Q: What does ML-r2SCAN give for a-HfO₂ with a Ru₃Nb metal gate, interfacial oxygen 7 nm⁻² (remark: a learned potential made the glass)?
A: The unrelaxed interfacial separation energy per unit area is 2.77 J m-2.

Q: What does ML-r2SCAN give for La2MgAg (P4/mmm)?
A: The formation energy is -0.17 eV atom⁻¹.

Q: What does ML-r2SCAN give for ErGa3 on GaN(0001)?
A: The interfacial energy is 0.83 J m-2.

Q: What does ML-r2SCAN+rVV10 give for the (211) surface plane of RbNa₂BS₃ (Pmmn)?
A: The surface formation energy is 0.39 J m-2.

Task: estimate the ML-r2SCAN result for Cs₄CaCd₃F₁₂ (Im3̄m).
Answer: ε_inf 2.43

Task: estimate the ML-r2SCAN+rVV10 result for amorphous Ta53Nb20Ti17Zr10 oxide (remark: a learned potential made the glass).
Answer: tensile modulus 93 GPa

Q: What does ML-r2SCAN give for Y₁₈Mn₅Al₃Zn₁₅Ir₂ (P2₁/m)?
A: The predicted bandgap energy is 0.00 eV.

Task: estimate the ML-r2SCAN result for TbAl₂Ge₂ (P3̄m1).
Answer: electron-phonon resistivity at 300 K 17.6 uOhm cm